Surrogate-model predictions

According to ML-predicted r²SCAN+rVV10, Ti3B4(001)/Be(10-11) has a work of separation of 3.18 J/m². At the ML-predicted r²SCAN+rVV10 level, F-43m ZnS(110) on Cmcm CaPtO3(110) shows a work of separation of 1.75 J/m². According to ML-predicted r²SCAN+rVV10, Pa(110)/Pd3Sn(111) has a work of separation of 3.77 J/m². At the ML-predicted r²SCAN+rVV10 level, Fd-3m LiZn(100) on P4/mmm MnPt(001) shows a work of separation of 2.73 J/m².